Predictions of a model fitted to DFT for real and hypothetical materials (not calculations).

Task: estimate the ML-r2SCAN meta-GGA result for Au17ZrSc (R3m).
Answer: shear modulus 22 GPa

Task: estimate the ML-r2SCAN meta-GGA result for ScCo3O6 (C2/m).
Answer: shear modulus 95 GPa